Neural-network predictions (not calculations).

Ni4CaAs3 [P21] by ML-r²SCAN => LSPR quality factor −ε′/ε″ (λ = 633 nm) 0.19
Al3As [Pm-3m] by ML-r²SCAN => LSPR quality factor −ε′/ε″ (λ = 633 nm) 1.13
Pd2YEu2 [Immm] by ML-r²SCAN => LSPR quality factor −ε′/ε″ (λ = 633 nm) 0.24
Al6AgCa3Ge4 [Imm2] by ML-r²SCAN => LSPR quality factor −ε′/ε″ (λ = 633 nm) 0.02
FeGa2Ta2Hf6As4 [P-62m] by ML-r²SCAN => LSPR quality factor −ε′/ε″ (λ = 633 nm) 0.00
InZnBaSr [F-43m] by ML-r²SCAN => LSPR quality factor −ε′/ε″ (λ = 633 nm) 0.38
AgPd2Y2 [Cmmm] by ML-r²SCAN => LSPR quality factor −ε′/ε″ (λ = 633 nm) 0.31
MgZr12Al3 [P4/mmm] by ML-r²SCAN => LSPR quality factor −ε′/ε″ (λ = 633 nm) 0.15
AuRhSn3Ti3 [C2/m] by ML-r²SCAN => LSPR quality factor −ε′/ε″ (λ = 633 nm) 0.01
SiLa5Ga4 [P4/mmm] by ML-r²SCAN => LSPR quality factor −ε′/ε″ (λ = 633 nm) 0.17
Cd3Nb3Hf3Ca [I-4m2] by ML-r²SCAN => LSPR quality factor −ε′/ε″ (λ = 633 nm) 0.10
Si13Mn12N [R3] by ML-r²SCAN => LSPR quality factor −ε′/ε″ (λ = 633 nm) 0.00